Approximate values from a learned model for real and hypothetical materials (not calculations).

Compound  Space group  System  Theory  Remark  Result
As₂O₃  P2₁/c  -  ML-r2SCAN+rVV10  -  static dielectric constant 7.3
MgS/In0.5Al0.5P on GaAs0.1875P0.8125(001)  -  -  ML-HSE06 with spin–orbit coupling  this method failed a lab check  valence band offset Ev(MgS) − Ev(In₀.₅Al₀.₅P) -1.94 eV
a-SiO₂/a-HfO₂ (oxide layer: 50% Gd + 50% Pr)  -  -  ML-DFT (r2SCAN)  a learned potential made the glass; this method failed a lab check; the HfO2 is largely crystalline  change in threshold voltage -0.544 V
Ra₅Mn₃O₁₂F  P6₃/m  -  ML-r2SCAN+U  -  mh 14.6 m_0
amorphous Si55Zr45 oxynitride with 62% N  -  -  ML-DFT (r2SCAN)  a learned potential made the glass  low-frequency dielectric constant 16.2
Fe9Co2  C2/m  -  ML-DFT (r2SCAN)  -  electrical resistivity at 300 K 6.6 micro-ohm cm
YAg3Zn  P21/m  -  ML-r2SCAN+rVV10  without LO-TO splitting  maximum zone-center phonon frequency (no LO-TO splitting) 199 cm⁻¹
Ga₀.₄₃₇₅Al₀.₅₆₂₅As/Al₀.₃₁₂₅In₀.₆₈₇₅P heterojunction grown on GaAs(001)  -  -  ML-HSE06 with spin–orbit coupling  this method failed a lab check  valence band offset Ev(Al₀.₅₆₂₅Ga₀.₄₃₇₅As) − Ev(In₀.₆₈₇₅Al₀.₃₁₂₅P) 0.26 eV
Sr₇GeAs₂O₇  Imm2  -  ML-G0W0 with spin-orbit coupling  -  predicted VBM–CBM gap 2.26 eV
amorphous 47.1La₂O₃-21Y₂O₃-31.9BaO (mol%)  -  -  ML-r2SCAN+rVV10  a learned potential made the glass  material density 5.72 g/cm3
CuMnH₆  P-1  -  ML-PBEsol+U  without LO-TO splitting  maximum zone-center phonon frequency (no LO-TO splitting) 2161 cm⁻¹
NaTl2InF6  Fm-3m  (110) surface  ML-DFT (r2SCAN)  -  surface formation energy 0.36 J m-2